Surrogate-model predictions

monoclinic zirconium dioxide, Ta(Zr)–B(Zr) | estimated HSE06 | binding energy E_b for (B(Zr)-Ta(Zr))^2- formed from B(Zr)^2- + Ta(Zr)^0 (positive if bound): 0.38 eV
monoclinic HfO2 (P21/c), Sn on Hf's site next to interstitial N | estimated HSE06 | binding energy E_b for (Sn(Hf)-N(i))^1- formed from Sn(Hf)^0 + N(i)^1- (positive if bound): 0.22 eV
SiC (P63mc), vanadium migration by the vacancy mechanism, 4H, on C's site, paired with a vacancy of C, charge +1 | ML-r2SCAN | migration barrier: 5.22 eV
corundum aluminum oxide (R-3c, no. 167), interstitial Ru (Ru(i)) diffusion, net charge 0 | ML-HSE06 | migration barrier: 2.11 eV